These calculated values have been blurred a little, so none is exact

Within approximate HSE06, the Lu–C complex (Lu_Hf–C_O) in monoclinic HfO₂ in #14 (remark: the host may rearrange around C_O–Lu_Hf(+5); C_O–Lu_Hf(+5) may not be converged; the host may rearrange around C_O(+6); C_O(+6) may not be converged) is found to have a binding energy for C_O⁶⁺ + Lu_Hf⁻ → (C_O–Lu_Hf)⁵⁺ (positive if bound) of 1.42 eV.

Within approximate HSE06, the Ga–Al complex (Ga_Zn–Al_Zn) in wurtzite ZnO is found to have a binding energy for Fermi level at the conduction band minimum (positive if bound) of -0.9 eV.

Within approximate HSE06, Ge on Ga's site next to Sc on Ga's site in wurtzite GaN in P63mc is found to have a binding energy for neutral pair from neutral constituents (positive if bound) of 0.16 eV.

N on C's site next to O on C's site in 4H-SiC in P63mc was studied in approximate HSE06, where its binding energy for N_C⁺ + O_C⁰ + 2 e⁻ → (N_C–O_C)⁻ (positive if bound) equals 0.07 eV.

The P–Al complex (P_Si–Al_Si) in hafnon (HfSiO₄) was studied in approximate HSE06 (remark: Al_Si–P_Si(-4) has rearranged away from the named sites; some electrons of Al_Si–P_Si(-4) may be the host's own; some electrons of P_Si(-3) may be the host's own), where its binding energy for Al_Si⁻ + P_Si³⁻ → (Al_Si–P_Si)⁴⁻ (positive if bound) equals -0.7 eV.

Within approximate HSE06, a vacancy of O next to a vacancy of Y in cubic Y2O3 in Ia-3 (remark: the host may rearrange around v_O–v_Y(+3); the host may rearrange around v_Y(+1)) is found to have a binding energy for v_O²⁺ + v_Y⁺ → (v_O–v_Y)³⁺ (positive if bound) of 1.21 eV.